# Learned estimates of DFT results for real and hypothetical materials

## amorphous Si47B23K21Al9 oxide
ML-r2SCAN+rVV10 results
remark: a learned potential made the glass
density (d): 2.15 g/cm³

## amorphous Mo72Si23Co5
ML-r2SCAN results
remark: a learned potential made the glass
density (d): 8.76 g/cm³